Estimated by a model fitted to DFT

Compound, Symmetry, System, Theory, Result
quartz-type GeO2, -, interstitial Sb carrying total charge +1, estimated r2SCAN, migration barrier 0.78 eV
ZnS, -, "Sn_i in charge state +2, zinc-blende", ML-predicted r2SCAN, activation energy for migration 1.09 eV
Y2O3, Ia-3, "interstitial Sr atom in charge state +2, bixbyite", estimated r2SCAN, rate-limiting migration barrier 1.8 eV
HfSiO4, I41/amd, "interstitial Mn diffusion, zircon-type, charge +1", ML-predicted r2SCAN, migration energy 0.51 eV
SiC, P63mc, "As migration by the interstitial mechanism, 4H, charge -1", ML-estimated r2SCAN, migration energy 1.87 eV
GaN, P63mc, "Mo migration by the vacancy mechanism, wurtzite, on Ga's site, paired with a vacancy of Ga, charge 0", ML-r2SCAN, diffusion barrier 2.83 eV
BN, P63/mmc, "Be in interstitial configuration with charge 0, hexagonal", estimated r2SCAN, migration barrier 0.4 eV
BAs, F-43m, "+3 state of diffusing I interstitials, zinc-blende", ML-HSE06, activation energy for migration 2.42 eV